WPdAg2V3Sr8 (C2/m) was studied in ML-DFT (r2SCAN), where its interconnect figure of merit ρλ equals 45.7 ×10⁻¹⁶ Ω m².
Within ML-DFT (r2SCAN), Rh2NiPdP (P4/mmm) is found to have an interconnect figure of merit ρλ of 11.8 ×10⁻¹⁶ Ω m².
Ga2InZr4S (P-6m2) was studied in ML-DFT (r2SCAN), where its interconnect figure of merit ρλ equals 21.6 ×10⁻¹⁶ Ω m².
Sc2MgGe3 (P42/mcm) was studied in ML-DFT (r2SCAN), where its interconnect figure of merit ρλ equals 17.5 ×10⁻¹⁶ Ω m².